Output of a DFT surrogate for possibly hypothetical materials.

Compound, Space group, Theory, Compression modulus [GPa]
monoclinic MgNi₃As₂ (magnesium nickel arsenide), "C2/m, No. 12", ML-r²SCAN, 131
monoclinic Mg₂AlNbO₆ (magnesium aluminum niobium oxide), "P2₁/c, No. 14", ML-r²SCAN, 195
monoclinic K-Rb-Al-Zn compound K₉Rb₆Al₃Zn₂, "P2, No. 3", ML-r²SCAN, 8.0
monoclinic LiYMn₃O₈ (lithium yttrium manganese oxide), "Cm, No. 8", ML-r2SCAN+U, 138
W2RuIr5, C2/m, ML-r²SCAN, 364
triclinic Al₂₁Ge₇BiS₁₅, "P1, No. 1", ML-r²SCAN, 54
monoclinic Sn₂Se₃S, "C2, No. 5", ML-r2SCAN+rVV10, 21.2
monoclinic NiAlF₅ (nickel aluminum fluoride), "C2/c, No. 15", ML-r2SCAN+rVV10, 103
orthorhombic SnCdSBr₂, "Cmcm, No. 63", ML-r2SCAN+rVV10, 30.8
NdN, Fm-3m, ML-r²SCAN, 149
monoclinic TcO₅S, "C2/c, No. 15", ML-r²SCAN, 84
tetragonal Cu₃BSe₄, "I4̄, No. 82", ML-r²SCAN, 84
ScIn(AsO4)2, P2, ML-r²SCAN, 151
monoclinic MgTiAlSi (magnesium titanium aluminum silicide), "P2₁/m, No. 11", ML-r²SCAN, 92
tetragonal Ca₃Cl₂F₄, "I4/mmm, No. 139", ML-r2SCAN+rVV10, 65
tetragonal Zr₃TiO₈ (zirconium titanium oxide), "P4̄2m, No. 111", ML-r2SCAN+rVV10, 207
cubic Ag-Au-Zn-Al compound AgAuZnAl, "F4̄3m, No. 216", ML-r²SCAN, 123
monoclinic Mg-Zn-Ni-Sn compound MgZnNi₈Sn₂, "C2/m, No. 12", ML-PBEsol, 166
Mg4AuGa, P4/mmm, ML-r²SCAN, 54
tetragonal Pd-Au-In compound Pd₂AuIn, "P4/mmm, No. 123", ML-r²SCAN, 154
orthorhombic AuAsTe, "Pca2₁, No. 29", ML-r2SCAN+D4, 35.7
monoclinic Bi₂Cd₂Mg₃CaSb₂, "P2/m, No. 10", ML-r²SCAN, 40.4
orthorhombic Al₂GaRhSc₃Si₂, "Amm2, No. 38", ML-r²SCAN, 119
monoclinic CuSb₂ (copper antimonide), "P2₁/c, No. 14", ML-r²SCAN, 59
Sc4Al12B6RhW, Im-3m, ML-r²SCAN, 138
UZn3Cu7IrRu3, P-62m, ML-r²SCAN, 174
monoclinic BeZn₄Sn₇Sb₈ (beryllium zinc tin antimonide), "C2/m, No. 12", ML-r2SCAN+rVV10, 46.6
triclinic CaTa₂C₃ (calcium tantalum carbide), "P1̄, No. 2", ML-PBEsol, 198
orthorhombic Mg₁₂Zn₃Bi₈Te₈Ru, "Pmn2₁, No. 31", ML-r2SCAN+rVV10, 42.7
PbFe4V2O12, R3m, ML-r2SCAN+U, 130
Ca2Os6Sn5, I4/mmm, ML-r²SCAN, 120
TlYO3, P-3c1, ML-r²SCAN, 140